Machine-learning estimates, not calculations

| Compound | Space group | Case | Method | Result |
|---|---|---|---|---|
| silicon | - | nearest-neighbor pair of a Ni interstitial and a S atom occupying a Si site | ML-estimated HSE06 | binding energy for all-neutral constituents 0.43 eV |
| zinc-blende InP | F-43m | B occupying one In site and substitutional Ta on the In site on neighbouring sites | ML-predicted HSE06 | binding energy for B_In(0) + Ta_In(0) → B_In–Ta_In(0) 0.06 eV |